Surrogate-model predictions

We ran estimated DFT-HSE06 on a pair made of Co in an interstitial position and Cr in an interstitial position in ferroelectric orthorhombic HfO2 and found that its pair binding energy (positive = bound) for neutral pair from neutral constituents is 0.55 eV.
When a pair made of a Te-on-N substitution and O in an interstitial position in wurtzite GaN is calculated with ML-estimated DFT-HSE06, the pair binding energy (positive = bound) for neutral pair from neutral constituents is 1.15 eV.